Learned estimates of DFT results for real and hypothetical materials:

crystal  symmetry  functional  max. energy harvesting FoM [GPa]
In4 Si3 Te12  I-43d  ML-DFT (r2SCAN)  0.04